Values estimated by a neural network for real and hypothetical materials (not simulated directly):

Calculations on SrCo(CO₃)₂ in P3̄1c with ML-r²SCAN+U (remark: without LO-TO splitting) yield a highest zone-center phonon of 1428 cm-1.
With ML-r²SCAN+rVV10, we obtain for KCdBr₃ in Pnma (remark: without LO-TO splitting) a highest zone-center phonon of 188 cm-1.